Surrogate-model predictions

Calculations on I4/mcm CuAl2(101) on Pm-3m AuZn(111) with estimated r2SCAN+rVV10 yield an interface separation energy of 2.3 J/m^2. Calculations on RuO2(100) on an InSb(110) substrate with estimated r2SCAN+rVV10 (remark: this method failed a lab check: work of separation) yield an interface separation energy of 1.4 J/m^2.